These calculated values have been blurred a little, so none is exact.

Entry for MoS2/Cu2WS4 bilayer (remark: this method failed a lab check: barrier for holes): approximate r2SCAN+rVV10 with HSE06 band edges valence band lineup (Cu2WS4 measured from MoS2) = -0.12 eV.
Within the approximate r2SCAN+rVV10 with HSE06 band edges approximation, the valence band lineup (PtSeTe measured from ZrSeS) for ZrSeS/PtSeTe bilayer (remark: unreliable, as it has next to no gap; this method failed a lab check: barrier for holes) takes the value about 1.19 eV.
With the approximate r2SCAN+rVV10 with HSE06 band edges functional, the valence band lineup (PtSe2 measured from Sb2Te2Se) for Sb2Te2Se/PtSe2 bilayer (remark: this method failed a lab check: barrier for holes) works out to about -0.87 eV.
The value we adopt for the approximate r2SCAN+rVV10 with HSE06 band edges valence band lineup (WSe2 measured from TeO2) of TeO2/WSe2 bilayer (remark: this method failed a lab check: barrier for holes) is about 0.84 eV.
For BN/PdSe2 bilayer (remark: this method failed a lab check: barrier for holes), the valence band lineup (PdSe2 measured from BN) expected from approximate r2SCAN+rVV10 with HSE06 band edges is about 1.38 eV.
Approximate r2SCAN+rVV10 with HSE06 band edges predicts the valence band lineup (MoSe2 measured from PtSSe) for PtSSe/MoSe2 bilayer (remark: this method failed a lab check: barrier for holes) to be 0.5 eV.
Within the approximate r2SCAN+rVV10 with HSE06 band edges approximation, the valence band lineup (SnSe measured from GaS) for GaS on SnSe (remark: this method failed a lab check: barrier for holes) takes the value about 2.14 eV.
Entry for Bi2Te2S on MoSe2 (remark: this method failed a lab check: barrier for holes): approximate r2SCAN+rVV10 with HSE06 band edges valence band lineup (MoSe2 measured from Bi2Te2S) = about 0.42 eV.
The approximate r2SCAN+rVV10 with HSE06 band edges functional places the valence band lineup (HfS2 measured from MgBr2) for MgBr2/HfS2 bilayer (remark: this method failed a lab check: barrier for holes) at about 1.09 eV.
